Predictions of a model fitted to DFT.

Task: estimate the ML-r²SCAN result for orthorhombic Ca23 Hf4 Mg1 O32 [Cmmm].
Answer: estimated bandgap energy 4.72 eV

Task: estimate the ML-r2SCAN+rVV10 with HSE06 band edges result for a F atom occupying a S lattice site in orthorhombic As1 S3 Sc1 [Pnma] (remark: further charges may be stable).
Answer: transition level ε(+/0) measured from the VBM 1.34 eV

Task: estimate the ML-r2SCAN+rVV10 result for amorphous Ga29S29Se42 (remark: a learned potential made the glass).
Answer: density ρ 3.94 g/cm3

Q: What does ML-HSE06 give for a Co atom occupying a Sc lattice site in hexagonal F3 Sc1 [P6322] (remark: further charges may be stable)?
A: The transition level ε(+/0) measured from the VBM is 1.62 eV.